Compound  Space group  System  Method  Remark  Result
monoclinic ordered Sn₀.₅Ge₀.₅Te  Pm  copper at an interstitial site (Cuᵢ)  an ML model of the study of a defect (r2SCAN+rVV10, against HSE06's band edges)  further charges may be stable  ΔE_f of the defect at midgap under optimal growth conditions for its formation 1.23 eV
Ca2NbN4La  Pbcm  -  ML-DFT (r2SCAN)  -  high-frequency dielectric constant ε_∞ (r2SCAN) 6.03
cubic Mo₃As₂Te₅  I-43m  hydrogen at an interstitial site (Hᵢ)  an ML model of the study of a defect (r2SCAN+rVV10, against HSE06's band edges)  further charges may be stable  ΔE_f of the defect at midgap under optimal growth conditions for its formation 1.49 eV
YGe on GaAs(110)  -  -  ML-r2SCAN with HSE06 band edges  this method failed a lab check  Schottky barrier to the conduction band 0.52 eV
In₀.₄₃₇₅Al₀.₁₂₅Ga₀.₄₃₇₅P/In₀.₇₅Al₀.₂₅As₀.₇₅P₀.₂₅ heterostructure (substrate: InP(001))  -  -  ML-HSE06 + SOC  this method failed a lab check  valence band offset E_v(In₀.₄₃₇₅Al₀.₁₂₅Ga₀.₄₃₇₅P) − E_v(In₀.₇₅Al₀.₂₅As₀.₇₅P₀.₂₅) -0.11 eV
monoclinic Er₂Pd₂O₇  P2₁  -  ML-hybrid DFT (HSE06)  4f levels left out  estimated band gap 2.29 eV
Fr2Pt3O8  C2/m  (100) surface  ML-DFT (r2SCAN)  -  surface energy σ 0.25 J/m^2
crystalline Sr₃AlC₄ in contact with a-HfSiO₄, with 7 O/nm² at the interface  -  -  ML-DFT (r2SCAN)  a learned potential made the glass; this method failed a lab check  effective metal work function 3.82 eV
trigonal Sr₃Ga₂HfO₈  P-3m1  gallium vacancy diffusion, ion charge: 1, path: the easiest  ML-HSE06 on a learned potential's paths  -  migration energy barrier 1.59 eV
RbTaUO6  P2/c  neutral O vacancy, O-rich  ML-hybrid DFT (HSE06)  -  energy of formation 3.82 eV
rhombohedral KHf₂(AsO₄)₃  R-3c  -  ML-DFT (r2SCAN)  -  high-frequency dielectric constant ε_∞ (r2SCAN) 2.91
BL InSeI  -  -  ML-r2SCAN+rVV10  this method failed a lab check  work of separation W_sep 0.205 J/m^2
tetragonal Pb₂MgSi₂O₇  P-42₁m  -  ML-hybrid DFT (HSE06)  -  electronic dielectric constant 3.48
orthorhombic Mg₂RhGa  P222₁  -  ML-DFT (r2SCAN)  -  E_form -0.48 eV/atom
RbS2  I4/mcm  at 300 K  ML-r2SCAN+rVV10  -  lattice thermal conductivity κ_pure of isotopically pure material 0.92 W/m·K
HfRu–Si(100) interface  -  -  ML-r2SCAN with HSE06 band edges  this method failed a lab check  Schottky barrier to the conduction band 0.36 eV